A (110) slab of K3O4P (Pmn21) was studied in ML-r²SCAN+rVV10, where its IP equals 3.79 eV.
Within ML-r2SCAN, a (100) slab of ClO10RbV4 (Cmc21) is found to have an IP of 7.60 eV.
Within ML-r²SCAN+U, the (11-22) surface of SrYPuO6 (P-31c) is found to have an IP of 6.18 eV.
A (11-1) slab of F2O3Te2 (P-1) was studied in ML-r²SCAN+rVV10, where its IP equals 7.08 eV.
A (310) slab of ordered Mg0.25Cd0.75Te (P-43m) was studied in ML-r2SCAN, where its IP equals 5.52 eV.
Within ML-r2SCAN, a (010) slab of Ba4FeNbO8 (Cmmm) is found to have an IP of 2.55 eV.
Within ML-r²SCAN+rVV10, the (100) surface of CoO (Fm-3m) is found to have an IP of 4.16 eV.
A (010) slab of CaSn4Te5 (C2/m) was studied in ML-r2SCAN, where its IP equals 4.40 eV.
The (100) surface of Cs4NbVAg2Se8 (P21/c) was studied in ML-r²SCAN+rVV10, where its IP equals 4.12 eV.
A (001) slab of ordered CdTe0.25S0.75 (I-42m) was studied in ML-r2SCAN, where its IP equals 5.70 eV.
Within ML-r²SCAN+rVV10, a (10-10) slab of F6GeLiSb (P3) is found to have an IP of 6.99 eV.
A (0001) slab of K2S2Sr (P-3m1) was studied in ML-r2SCAN, where its IP equals 2.40 eV.
A (011) slab of Ba4S11Sb4 (Pnnm) was studied in ML-r²SCAN+rVV10, where its IP equals 4.69 eV.
A (100) slab of O5SSi (P212121) was studied in ML-r2SCAN, where its IP equals 9.47 eV.
A (100) slab of O3SrTi (Ama2) was studied in ML-r²SCAN+rVV10, where its IP equals 5.26 eV.
A (30-4) slab of ordered Zn0.2Mg0.8Se (P21) was studied in ML-r²SCAN+rVV10, where its IP equals 6.43 eV.
A (010) slab of Bi4Ca8O17 (Cm) was studied in ML-r2SCAN, where its IP equals 4.82 eV.
Within ML-r2SCAN, a (0001) slab of O12Sc6U (R-3) is found to have an IP of 6.76 eV.
A (10-11) slab of GeOPr (R-3m) was studied in ML-r2SCAN (remark: 4f levels left out), where its IP equals 3.75 eV.
A (100) slab of Mg2N3Ta (Cmc21) was studied in ML-r²SCAN+rVV10, where its IP equals 4.94 eV.
The (010) surface of KRa3P3AuSe2S9 (C2/m) was studied in ML-r²SCAN+rVV10, where its IP equals 4.92 eV.
Within ML-r²SCAN+U, the (100) surface of CdNi2O4 (Pmm2) is found to have an IP of 5.23 eV.
Within ML-r²SCAN+rVV10, the (110) surface of CsCa3Sc3Te10Au4 (Iba2) is found to have an IP of 4.71 eV.
A (001) slab of Ni2O4Ti (Pnma) was studied in ML-r2SCAN, where its IP equals 5.92 eV.